Sr4Bi2O (space group I4mm), O on Bi's site, in the growth that favours it most by ML-r²SCAN+rVV10 with HSE06 band edges (remark: further charges may be stable) => E$_{form}$ (E$_{F}$ at midgap) 1.69 eV
Y$_{3}$Al$_{5}$O$_{12}$ (yttrium aluminium garnet) (space group Ia$\bar{3}$d, no. 230), Ba substituting for Y, in the growth limit that most favours this defect by ML-r²SCAN with HSE06 band edges (remark: further charges may be stable) => E$_{form}$ (E$_{F}$ at midgap) 1.71 eV
Ca$_{2}$MgAs$_{2}$ (space group Cmc2$_{1}$, no. 36), Al substituting for Mg, in the growth limit that most favours this defect by ML-r²SCAN+rVV10 with HSE06 band edges (remark: further charges may be stable) => E$_{form}$ (E$_{F}$ at midgap) 0.14 eV
BaLaAlSe$_{4}$ (space group Cc, no. 9), vacant Se site, in the growth limit that most favours this defect by ML-r²SCAN+rVV10 with HSE06 band edges (remark: further charges may be stable) => E$_{form}$ (E$_{F}$ at midgap) 1.33 eV
KAu4AsS4 (space group P21), Au vacancy, in the growth that favours it most by ML-r²SCAN with HSE06 band edges (remark: further charges may be stable) => E$_{form}$ (E$_{F}$ at midgap) 0.53 eV
HfO2 (space group P21/m), O vacancy, in the growth that favours it most by ML-r²SCAN with HSE06 band edges (remark: further charges may be stable) => E$_{form}$ (E$_{F}$ at midgap) -0.96 eV
Rb$_{4}$ThMo$_{4}$O$_{16}$ (space group C2/c, no. 15), Ge substituting for Mo, in the growth limit that most favours this defect by ML-r²SCAN with HSE06 band edges (remark: further charges may be stable) => E$_{form}$ (E$_{F}$ at midgap) 2.94 eV
BaPoO3 (space group P212121), interstitial Po, in the growth that favours it most by ML-r²SCAN with HSE06 band edges (remark: further charges may be stable) => E$_{form}$ (E$_{F}$ at midgap) 3.36 eV
Ba$_{4}$Si$_{2}$O$_{7}$F$_{2}$ (space group P2$_{1}$/c, no. 14), vacant Ba site, in the growth limit that most favours this defect by ML-r²SCAN with HSE06 band edges (remark: further charges may be stable) => E$_{form}$ (E$_{F}$ at midgap) -0.31 eV
SrCaSi (space group Pnma, no. 62), Al substituting for Si, in the growth limit that most favours this defect by ML-r²SCAN with HSE06 band edges (remark: further charges may be stable) => E$_{form}$ (E$_{F}$ at midgap) 0.66 eV
ordered Cd$_{0.8}$Zn$_{0.2}$Se (space group R3m, no. 160), Se-on-Zn antisite defect, in the growth limit that most favours this defect by ML-r²SCAN+rVV10 with HSE06 band edges (remark: further charges may be stable) => E$_{form}$ (E$_{F}$ at midgap) 1.16 eV
y-YPS, vanadium substituting for Y, in the growth limit that most favours this defect by ML-r²SCAN with HSE06 band edges (remark: further charges may be stable) => E$_{form}$ (E$_{F}$ at midgap) 1.21 eV